These calculated values have been blurred a little, so none is exact

approximate HSE06 run on Si-I, Zn occupying one Si site with an extra F atom between lattice sites as its nearest neighbour finished: thermodynamic +1/0 level above the valence band = 0.19 eV